Task: estimate the ML-r²SCAN result for Si$_{0.58}$Al$_{0.42}$O$_x$N$_y$ glass (N/(N+O) = 0.38) (remark: a learned potential made the glass).
Answer: formation energy E$_f$ -2.21 eV atom⁻¹

Q: What does ML-r²SCAN give for OsFeGaBe$_{22}$Mg (space group No. 5)?
A: The enthalpy of formation is -0.07 eV atom⁻¹.

Task: estimate the ML-r2SCAN with HSE06 band edges result for V$_{Se}$ in MgAg$_2$SiSe$_4$ (space group No. 31) (under the most favorable growth conditions for the defect) (remark: further charges may be stable).
Answer: formation energy for E$_F$ in the middle of the band gap 1.93 eV

Q: What does ML-r²SCAN give for WInN$_3$ (space group No. 15)?
A: The isotopically pure average lattice thermal conductivity at 300 K (r2SCAN, BTE) is 8.4 W/mK.

Q: What does ML-r2SCAN+rVV10 give for VCs$_2$OSe$_2$ (space group No. 12)?
A: The electron effective mass is 4.8 m0.

Task: estimate the ML-r2SCAN+rVV10 result for TaLaAsSe (space group No. 160).
Answer: G 48.7 GPa

Task: estimate the ML-r²SCAN result for SnZn$_2$SrSi (space group No. 107).
Answer: ħω_p 3.80 eV

Q: What does ML-r2SCAN with HSE06 band edges give for RuZn$_3$ deposited on AlSb (001) (remark: this method failed a lab check)?
A: The electron barrier height is 0.94 eV.

Task: estimate the ML-r2SCAN+rVV10 with HSE06 band edges result for the antifluorite K$_2$Te (110)/cubic GaN (110) heterointerface.
Answer: valence-band offset (K$_2$Te minus GaN) 0.49 eV

Task: estimate the ML-r2SCAN+rVV10 result for Ba$_4$P$_2$Se (space group No. 139).
Answer: enthalpy of formation -1.50 eV atom⁻¹

Q: What does ML-r2SCAN+rVV10 give for Ni(111) on WSi2(001) (molybdenum disilicide structure) (remark: this method failed a lab check)?
A: The separation work is 4.48 J/m^2.

Q: What does ML-HSE06 give for Pb$_2$Sn$_2$Ni$_3$BaSe$_6$O$_6$ (space group No. 2)?
A: The estimated E$_{gap}$ is 1.28 eV.

Task: estimate the ML-r2SCAN+rVV10 with HSE06 band edges result for monolayer WSi2N4 on Ru(10-10) (remark: this method failed a lab check).
Answer: electron barrier height 0.64 eV

Q: What does ML-HSE06 with spin–orbit coupling give for the GaSb$_{0.25}$As$_{0.75}$/CdSe interface on InAs(001) (remark: this method failed a lab check)?
A: The valence-band offset (GaAs$_{0.75}$Sb$_{0.25}$ minus CdSe) is 1.19 eV.

Q: What does ML-r2SCAN+rVV10 give for F-43m ScNiSb(100) on Cmcm YBO3(100) (remark: this method failed a lab check)?
A: The ideal work of separation (W$_{sep}$) is 1.39 J/m^2.

Task: estimate the ML-r2SCAN+rVV10 with HSE06 band edges result for the Tl (0001)/Ta$_2$O$_5$ (110) interface.
Answer: electron barrier height 1.62 eV

Task: estimate the ML-r2SCAN+rVV10 result for the Sc (0001)/Mo$_2$N (100) interface (remark: this method failed a lab check).
Answer: separation work 4.00 J/m^2

Q: What does ML-r2SCAN with HSE06's shift give for As$_9$Ge$_{52}$Se$_9$Ta$_{30}$ glass (remark: a learned potential made the glass; this method failed a lab check)?
A: The estimated band gap energy by the Tauc method is 1.69 eV.

Q: What does ML-r²SCAN give for Pd$_6$AgNi$_2$Cu$_4$ (space group No. 216)?
A: The estimated E$_{gap}$ is 0.00 eV.

Q: What does ML-r²SCAN give for CaTb2Dy2Zn4Au2 (space group P21)?
A: The compression modulus is 67 GPa.

Task: estimate the ML-r2SCAN with HSE06's shift result for amorphous Sb53Se42Te5 (remark: a learned potential made the glass; this method failed a lab check).
Answer: estimated band gap energy by the Tauc method 0.72 eV

Q: What does ML-PBEsol give for Al$_5$Ba$_6$N (space group No. 167)?
A: The estimated E$_{gap}$ is 0.00 eV.

Task: estimate the ML-r2SCAN+rVV10 result for C$_9$H$_{10}$Cl$_2$CuN$_2$ (space group No. 2).
Answer: G 6.1 GPa

Q: What does ML-HSE06 give for MgNa$_2$SiS$_4$ (space group No. 7)?
A: The estimated E$_{gap}$ is 4.61 eV.